Rough figures, taken from calculations and perturbed at random

approximate r2SCAN run on ZrO2 (space group P21/c), Ge_Zr + V_Zr complex in the -4 charge state, monoclinic finished: migration enthalpy (along [0 0 1]) = 2.92 eV